These calculated values have been blurred a little, so none is exact.

For the segregation energy ΔE_seg vs. bulk for the C dopant occupying Si site 1 in layer 2 of an amorphous Ti0.50(Si,Ge)0.50 contact to Si0.5Ge0.5 (2 Ge and 2 Si nearest neighbors, sample 9), the approximate r2SCAN (Ansatz, on VASP's structure) value is about 0.0 eV.
Approximate HSE06 (VASP, unrelaxed) predicts the segregation energy ΔE_seg vs. bulk for Sb for Ge in plane 4 (site 3, with 1 Ge and 3 Si as neighbours) at a contact of amorphous Ti0.50(Si,Ge)0.50 on Si0.5Ge0.5, sample 6 to be about -0.5 eV.
Checked the approximate HSE06 (Ansatz, unrelaxed) segregation energy ΔE_seg vs. bulk for wide sample 3 of the Si/amorphous Ti0.50Si0.50 junction with Si replaced by Se at site 6 of the film (coordination shell of 7 Ti and 2 Si) and got -1.53 eV.
Within approximate HSE06 + spin-orbit coupling, the segregation energy ΔE_seg vs. bulk for selenium substituted for silicon at site 3 (next to 3 Ti and 3 Si) in atomic layer 1 of wide sample 4 of an amorphous Ti0.50Si0.50 contact on silicon comes to about -2.0 eV.
For Si0.5Ge0.5 contacted by amorphous Ti0.50(Si,Ge)0.50 (sample 4) with Ga in place of Ge at site 3 of plane 4 (neighboring atoms: 1 Ge, 3 Si), approximate HSE06 (VASP, unrelaxed, k points: 2) gives the segregation energy ΔE_seg vs. bulk as about -0.5 eV.
Using approximate HSE06 + spin-orbit coupling, we find that the segregation energy ΔE_seg vs. bulk for a substitutional phosphorus impurity at the amorphous-Ti0.50Si0.50-on-Si contact (sample 7, atomic plane 2, Si site 1, first shell of 1 Ti and 4 Si) is -0.50 eV.
Method: approximate r2SCAN (VASP, relaxed, force limit: 0.01, spin orbit: False); property: segregation energy ΔE_seg vs. bulk; structure: Sn for Si in plane 2 (site 4, with 2 Ti and 4 Si as neighbours) at a contact of amorphous Ti0.50Si0.50 on Si, sample 9; value: -0.60 eV.
The approximate r2SCAN (VASP, relaxed, spin orbit: False) data give the segregation energy ΔE_seg vs. bulk for Sb for Ge in plane 2 (site 3, with 1 Ti, 3 Ge and 1 Si as neighbours) at a contact of amorphous Ti0.50(Si,Ge)0.50 on Si0.5Ge0.5, sample 13 as -0.92 eV.
The approximate r2SCAN (VASP, unrelaxed, k points: 4) functional places the segregation energy ΔE_seg vs. bulk for Al for Si in plane 5 (site 1, with 1 Ge and 3 Si as neighbours) at a contact of amorphous Ti0.33(Si,Ge)0.67 on Si0.5Ge0.5, sample 4 at -0.2 eV.
Going by approximate r2SCAN (VASP, relaxed), the segregation energy ΔE_seg vs. bulk for the arsenic dopant at void site 3, surrounded by 1 Ti and 6 Si atoms, in an amorphous Ti0.50Si0.50 contact layer on silicon (wide sample 2) should be -0.84 eV.
[approximate r2SCAN (VASP, relaxed)] The segregation energy ΔE_seg vs. bulk for Se for Si in plane 4 (site 1, with 1 Ge and 3 Si as neighbours) at a contact of amorphous Ti0.50(Si,Ge)0.50 on Si0.5Ge0.5, sample 2 is -0.39 eV.
